Machine-learning estimates, not calculations

- tetragonal Nb$_3$B$_2$(111) grown on orthorhombic YGe(111): surrogate r2SCAN+rVV10 work of separation 2.97 J/m²
- I4/mcm V5Si3(101) on P6/mmm ThIr5(0001): surrogate r2SCAN+rVV10 work of separation 6.01 J/m²
- trigonal SrZn$_2$P$_2$(0001) grown on cubic CuI(111)B: surrogate r2SCAN+rVV10 work of separation 0.64 J/m²
- cubic pyrochlore Ca$_2$Nb$_2$O$_7$(110) grown on tetragonal CuAlS$_2$(110): surrogate r2SCAN+rVV10 work of separation 0.88 J/m²
- orthorhombic Ni$_2$Si(101) grown on face-centered cubic Th(100): surrogate r2SCAN+rVV10 work of separation 3.45 J/m²
- Pb(111) on Mo$_2$B(101) (CuAl2 structure): surrogate r2SCAN+rVV10 (remark: this method has passed no lab check, and failed one on pairs that react) work of separation 2.31 J/m²
- TiN(001) on Ga2O3(0001) (corundum structure): surrogate r2SCAN+rVV10 (remark: this method failed a lab check: a work of adhesion's change between two substrates) work of separation 1.09 J/m²
- hexagonal MoC(10$\bar{1}$0) grown on β-DyH$_2$(110): surrogate r2SCAN+rVV10 work of separation 2.51 J/m²
- Cu(111) on TiSi$_2$(111) (C54 structure): surrogate r2SCAN+rVV10 (remark: this method has passed no lab check, and failed one on pairs that react) work of separation 2.81 J/m²
- hexagonal Mo$_2$GaC(10$\bar{1}$2) grown on hcp Er(0001): surrogate r2SCAN+rVV10 work of separation 3.71 J/m²
- L12 NbRh$_3$(110) grown on hexagonal Ta$_4$AlC$_3$(0001): surrogate r2SCAN+rVV10 work of separation 5.47 J/m²
- tetragonal YPO$_4$(100) grown on zircon-type HfSiO$_4$(100): surrogate r2SCAN+rVV10 work of separation 2.2 J/m²
- hexagonal Cr$_2$AlC(10$\bar{1}$0) grown on cubic KZnF$_3$(110): surrogate r2SCAN+rVV10 (remark: this method failed a lab check: work of separation) work of separation 0.49 J/m²
- NiAl(110) on Pd$_2$Si(0001) (Fe2P structure): surrogate r2SCAN+rVV10 (remark: this method has passed no lab check, and failed one on pairs that react) work of separation 2.97 J/m²
- tetragonal TaRu(101) grown on tetragonal Hf$_5$Te$_4$(110): surrogate r2SCAN+rVV10 work of separation 2.3 J/m²
- monoclinic Ni$_3$Sn$_4$(100) grown on cubic KZnF$_3$(100): surrogate r2SCAN+rVV10 (remark: this method failed a lab check: work of separation) work of separation 0.87 J/m²
- face-centered cubic Al(111) grown on tetragonal V$_3$B$_2$(100): surrogate r2SCAN+rVV10 work of separation 3.8 J/m²
- Ga(010) on SnO2-terminated BaSnO$_3$(001) (cubic perovskite structure): surrogate r2SCAN+rVV10 (remark: this method failed a lab check: a work of adhesion's change between two substrates) work of separation 1.63 J/m²
- Pn-3m Cu2O(110) on P42/nmc HgI2(001): surrogate r2SCAN+rVV10 work of separation 0.77 J/m²
- cubic Fe(110) grown on rhombohedral Al$_2$O$_3$(0001): surrogate r2SCAN+rVV10 (remark: this method failed a lab check: work of separation) work of separation 1.45 J/m²
- trigonal CaO$_2$H$_2$(0001) grown on cubic PbS(100): surrogate r2SCAN+rVV10 work of separation 0.34 J/m²
- tetragonal TiAl$_3$(112) grown on rhombohedral CaCO$_3$(10$\bar{1}$4): surrogate r2SCAN+rVV10 (remark: this method failed a lab check: work of separation) work of separation 0.71 J/m²
- cubic LaRu$_2$(110) grown on cubic Cu$_3$NbSe$_4$(110): surrogate r2SCAN+rVV10 (remark: this method failed a lab check: work of separation) work of separation 2.37 J/m²
- orthorhombic Cr$_3$C$_2$(001) grown on monoclinic ZnAs$_2$(100): surrogate r2SCAN+rVV10 (remark: this method failed a lab check: work of separation) work of separation 2.13 J/m²